Properties predicted by machine learning for known or invented materials:

According to ML-r2SCAN meta-GGA, Y4Pd3O12 (P-1) has an electron density-of-states effective mass of 4 m_e.
According to ML-r2SCAN meta-GGA, Al2 Co1 Rh2 Ru1 Ti2 (P$\bar{4}$m2) has an elastic modulus c$_{44}$ of 121 GPa.
According to ML-r2SCAN meta-GGA, intermetallic CaLaInZn (P4mm) has an unscreened intraband plasma energy of 3.8 eV.
At the ML-r2SCAN meta-GGA level, the yttrium cobalt iridium silicide Y$_2$CoIrSi$_4$ (Amm2) shows a minimum unscreened ħω_p over polarizations of 2.5 eV.
According to ML-r2SCAN meta-GGA, intermetallic Pt$_7$Zr (Fm$\bar{3}$m) has an ε$_2$ at 1.25 eV excluding the intraband (Drude) term of 40.
According to ML-r2SCAN meta-GGA, As1 Gd1 O3 (R3m) has a m$_e$* (∥ ab) of 1.0 m_e.
According to ML-r2SCAN meta-GGA, the gadolinium gold indium germanide Gd$_2$AuIn$_6$Ge$_4$ (R$\bar{3}$m) has a universal anisotropy index A^U of 0.3.
According to ML-r2SCAN shifted to the HSE06 gap, F2 Na1 O2 P1 (C2/c) has an ideal solar cell efficiency for a 0.5 μm thick absorber with direct absorption only of 0 %.
According to ML-r2SCAN+rVV10 shifted to the HSE06 gap, ordered Cs$_{0.5}$Rb$_{0.5}$TlF$_4$ (I$\bar{4}$) has a birefringence value (Δn) at λ = 589 nm of 0.017.
At the ML-r2SCAN+rVV10 level, I2 S2 Sc1 (C2/m) shows an estimated fundamental gap including spin–orbit effects of 1.4 eV.
According to ML-r2SCAN meta-GGA, the strontium palladium gold antimonide Sr$_2$Pd$_3$AuSb$_4$ (Pm) has a theoretical density of 8.2 g cm⁻³.
According to ML-r2SCAN meta-GGA, Mg1 P1 S1 Zn1 (R32) has a net magnetization of 0.00 μB/atom.
According to ML-r2SCAN meta-GGA, intermetallic Mg$_2$Ti$_4$Ga$_3$ (C2/m) has a reflectance at 650 nm of 55 %.
According to ML-r2SCAN meta-GGA, Zn3BeS4 (I-42m) (at 300 K) has a phonon thermal conductivity for a grain size of 100 nm of 7 W/(m·K).
According to ML-r2SCAN with HSE06 band edges, substitutional P on the Mg site in magnesium ditantalate (P4$_2$/mnm) (remark: further charges may be stable) has a (0/+) CTL below the CBM of 0.6 eV.
At the ML-r2SCAN+rVV10 level, Ba3 Cu2 Rh1 Sr6 Zn3 (Amm2) shows a maximum Drude plasma frequency of 2.3 eV.